Estimates, from a fitted model

# ML-estimated band gap energy [electron volts]; ML-estimated heat conductivity [W/(cm K)]; ML-estimated θ_D [kelvins]
Li₀.₁Na₀.₉AsSe₂ is 1.72 0.0080 188
Cr₁.₉₉₉₂In₀.₀₄₀₈Se₃ is 0.75 0.0239 277
TlCr5S7.6Se0.4 is 0.94 0.0164 311
orthorhombic La₂S₅Sn (#55) is 1.48 0.0137 298
AgBiSe₈Zn₂Zr₂ is 1.06 0.0071 206
Br9EuRu2 is 1.40 0.0090 133
Sr₀.₉₉La₀.₀₁SnO₃ is 4.34 0.0414 504
MnNi(GeN₂)₂ is 2.15 0.115 541
Na₂CdSnTe₄ is 1.11 0.0057 144
NbO₀.₈₉I₀.₂Br₀.₈ is 1.06 0.0372 228
Rb₂La₂Hg₂TeSe₅ is 2.24 0.00498 154
Sr₁.₇₆₄H₂.₅₂₉Cl₀.₀₁I₀.₉₉ is 3.27 0.0195 253
Cu2Ge0.3Sn0.7TeSe2 (Imm2) is 0.67 0.0153 226
rhombohedral NaInS₀.₈Se₁.₂ (#166) is 2.51 0.0146 253
CuS₃O₁₀ is 3.22 0.0314 316
LaAgGeS₄ is 2.85 0.0081 248